Surrogate-model predictions

ML-predicted r2SCAN+rVV10 predicts that VTc(111) on KBrO3(11-20) (remark: this method failed a lab check: work of separation) has a work of separation W_sep of 5.33 J/m².
ML-predicted r2SCAN+rVV10 predicts that YAg(100) on Ba2SnO4(001) (remark: this method failed a lab check: work of separation) has a work of separation W_sep of 1.52 J/m².
ML-predicted r2SCAN+rVV10 gives ScB12(111) on Bi(0001) a work of separation W_sep of 1.15 J/m².
ML-predicted r2SCAN+rVV10 gives Ge(110) on PrOBr(001) a work of separation W_sep of 0.25 J/m².
ML-predicted r2SCAN+rVV10 gives CsS(101) on Sr2SnS4(010) a work of separation W_sep of 0.65 J/m².
ML-predicted r2SCAN+rVV10 predicts that TiAlN2(001) [rock salt (100)] on Sr3As4(010) (remark: this method failed a lab check: work of separation) has a work of separation W_sep of 0.79 J/m².
ML-predicted r2SCAN+rVV10 gives TiAl3(001) on Ta2Se(001) a work of separation W_sep of 1.16 J/m².
ML-predicted r2SCAN+rVV10 gives NaHoS2(0001) on CsN3(100) a work of separation W_sep of 0.47 J/m².
ML-predicted r2SCAN+rVV10 gives AlGaAs2(112) [zincblende (110)] on ThO2(110) a work of separation W_sep of 1.44 J/m².
ML-predicted r2SCAN+rVV10 gives Na(110) on VSi-ended V3Si(001) (A15 structure) (remark: this method has passed no lab check, and failed one on pairs that react) a work of separation W_sep of 1.34 J/m².
ML-predicted r2SCAN+rVV10 gives Im-3m W(100) on Pmn21 AgCu2PS4(010) (remark: this method failed a lab check: work of separation) a work of separation W_sep of 3.19 J/m².
ML-predicted r2SCAN+rVV10 gives P63/mmc Zn(0001) on R-3c InF3(0001) (remark: this method failed a lab check: work of separation) a work of separation W_sep of 0.69 J/m².
ML-predicted r2SCAN+rVV10 gives Pt6Si5(001) on SrV2O6(100) (remark: this method failed a lab check: work of separation) a work of separation W_sep of 1.04 J/m².
ML-predicted r2SCAN+rVV10 gives Ag(111) on Pd(111) a work of separation W_sep of 3.01 J/m².
ML-predicted r2SCAN+rVV10 predicts that Immm Nb3B4(001) on P63/mmc MnAs(10-10) has a work of separation W_sep of 2.78 J/m².
ML-predicted r2SCAN+rVV10 predicts that SbI3(0001) on AlP(100) has a work of separation W_sep of 0.4 J/m².
ML-predicted r2SCAN+rVV10 predicts that ZrMo2(111) on HfIr3(111) has a work of separation W_sep of 5.84 J/m².
ML-predicted r2SCAN+rVV10 predicts that P63mc MgTe(11-20) on R-3m CaCN2(01-12) has a work of separation W_sep of 0.49 J/m².
ML-predicted r2SCAN+rVV10 predicts that NbB(111) on YZn(110) has a work of separation W_sep of 3.09 J/m².
ML-predicted r2SCAN+rVV10 gives TaB2(10-11) on Ru(10-11) a work of separation W_sep of 4.55 J/m².
ML-predicted r2SCAN+rVV10 gives P21/c MoO2(010) on P63/mmc Dy(0001) a work of separation W_sep of 3.75 J/m².
ML-predicted r2SCAN+rVV10 gives PtSn2(111) on TlInSe2(100) (remark: this method failed a lab check: work of separation) a work of separation W_sep of 0.39 J/m².
ML-predicted r2SCAN+rVV10 gives P63/mmc CrSb(10-10) on I41/amd ThCl4(001) (remark: this method failed a lab check: work of separation) a work of separation W_sep of 0.27 J/m².
ML-predicted r2SCAN+rVV10 gives NbB(010) on monoclinic BiVO4(110) (remark: this method failed a lab check: work of separation) a work of separation W_sep of 2.44 J/m².